SbNiO3 in R3, No. 146 / ML-HSE06 / electronic permittivity: 5.04
Ta3Hg3OS2F12 in P4/n, No. 85 / ML-r2SCAN / electronic permittivity by r2SCAN: 3.48